Na8SiO6 in P63cm
functional: ML-r²SCAN
square of the maximum thickness-mode electromechanical coupling factor: 0.53 %

Sr<sub>4</sub>MgAl<sub>2</sub>Si<sub>3</sub>O<sub>14</sub> in No. 1
functional: ML-r²SCAN
square of the maximum thickness-mode electromechanical coupling factor: 0.60 %

Pu<sub>2</sub>In<sub>4</sub>Te<sub>3</sub>Se<sub>15</sub> in No. 1
functional: ML-r2SCAN+rVV10 and r2SCAN
square of the maximum thickness-mode electromechanical coupling factor: 4.73 %

half-Heusler DyNiSb
functional: ML-r²SCAN
square of the maximum thickness-mode electromechanical coupling factor: 0.58 %

BaSn<sub>2</sub>O<sub>3</sub> in No. 34
functional: ML-r2SCAN+U and HSE06
square of the maximum thickness-mode electromechanical coupling factor: 1.87 %

La<sub>6</sub>Al<sub>2</sub>SbS<sub>14</sub> in No. 143
functional: ML-r²SCAN
square of the maximum thickness-mode electromechanical coupling factor: 6.34 %

Cu<sub>2</sub>MnPtTe<sub>3</sub>S in No. 8
functional: ML-r²SCAN
square of the maximum thickness-mode electromechanical coupling factor: 0.67 %

orthorhombic Ba₂ScAlS₅ in #36
functional: ML-r2SCAN+rVV10 and r2SCAN
square of the maximum thickness-mode electromechanical coupling factor: 0.27 %

Sr<sub>2</sub>Ca<sub>2</sub>O<sub>2</sub>TeS in No. 156
functional: ML-r²SCAN
square of the maximum thickness-mode electromechanical coupling factor: 2.45 %

BaZrN<sub>2</sub> in No. 122
functional: ML-r²SCAN
square of the maximum thickness-mode electromechanical coupling factor: 2.42 %

Mg<sub>3</sub>Pb<sub>2</sub>(BO<sub>3</sub>)<sub>3</sub>Cl in No. 5
functional: ML-r²SCAN
square of the maximum thickness-mode electromechanical coupling factor: 0.98 %

HgCd2Te3 in Cc
functional: ML-r2SCAN+rVV10 and r2SCAN
square of the maximum thickness-mode electromechanical coupling factor: 0.13 %

RhGaO<sub>3</sub> in No. 33
functional: ML-r2SCAN+U and HSE06
square of the maximum thickness-mode electromechanical coupling factor: 1.29 %

ZnSrFe<sub>4</sub>O<sub>8</sub> in No. 160
functional: ML-r2SCAN+U and HSE06
square of the maximum thickness-mode electromechanical coupling factor: 0.29 %

Zr<sub>3</sub>TaTiNbO<sub>9</sub> in No. 5
functional: ML-r2SCAN+U and HSE06
square of the maximum thickness-mode electromechanical coupling factor: 0.61 %

Mg2GaSbO6 in R3
functional: ML-r²SCAN
square of the maximum thickness-mode electromechanical coupling factor: 0.94 %

Ra2Na21Pa2P7O35 in P63
functional: ML-r²SCAN
square of the maximum thickness-mode electromechanical coupling factor: 0.84 %

Li<sub>2</sub>BeSiTe<sub>3</sub>S in No. 8
functional: ML-r²SCAN
square of the maximum thickness-mode electromechanical coupling factor: 0.91 %

HgZnTeSe in No. 160
functional: ML-r2SCAN+rVV10 and r2SCAN
square of the maximum thickness-mode electromechanical coupling factor: 0.44 %

Zn<sub>2</sub>Si<sub>5</sub>N<sub>8</sub> in No. 9
functional: ML-r²SCAN
square of the maximum thickness-mode electromechanical coupling factor: 0.19 %

CaZrTeO<sub>6</sub> in No. 149
functional: ML-r²SCAN
square of the maximum thickness-mode electromechanical coupling factor: 0.15 %

Ca<sub>3</sub>CoMo<sub>3</sub>RuO<sub>14</sub> in No. 149
functional: ML-r2SCAN+U and HSE06
square of the maximum thickness-mode electromechanical coupling factor: 0.16 %

Ge<sub>4</sub>OF<sub>6</sub> in No. 19
functional: ML-r²SCAN
square of the maximum thickness-mode electromechanical coupling factor: 1.46 %

SrLa<sub>2</sub>Se<sub>4</sub> in No. 122
functional: ML-r2SCAN+rVV10 and r2SCAN
square of the maximum thickness-mode electromechanical coupling factor: 0.64 %

monoclinic B7 Ca3 Cr1 F1 La1 O17 in P2, no. 3
functional: ML-r2SCAN+U and HSE06
square of the maximum thickness-mode electromechanical coupling factor: 0.60 %

Li3PbF7 in Cm
functional: ML-r²SCAN
square of the maximum thickness-mode electromechanical coupling factor: 2.66 %

LiK<sub>3</sub>Mo<sub>2</sub>O<sub>8</sub> in No. 186
functional: ML-r²SCAN
square of the maximum thickness-mode electromechanical coupling factor: 7.15 %

Mg2Zn2TeSe3 in C2
functional: ML-r2SCAN+rVV10 and r2SCAN
square of the maximum thickness-mode electromechanical coupling factor: 0.45 %

SiBAsO<sub>6</sub> in No. 215
functional: ML-r2SCAN+rVV10 and r2SCAN
square of the maximum thickness-mode electromechanical coupling factor: 0.48 %

Tl3NbS4 in I-43m
functional: ML-r2SCAN+rVV10 and r2SCAN
square of the maximum thickness-mode electromechanical coupling factor: 6.12 %

C<sub>3</sub>H<sub>5</sub>SrO<sub>2</sub>SeZn in No. 19
functional: ML-r2SCAN+rVV10 and r2SCAN
square of the maximum thickness-mode electromechanical coupling factor: 0.10 %

Ca3VFeCo3AsO13 in Pc
functional: ML-r2SCAN+U and HSE06
square of the maximum thickness-mode electromechanical coupling factor: 0.46 %